Surrogate-model predictions for known or invented materials (not first-principles results)

compound & symmetry & theory & predicted Eg (with SOC) [eV] \\
\hline
Ti-Fe-Ni-Sn compound Ti8FeNiSn2 & Cm & ML-r²SCAN & 0.00 \\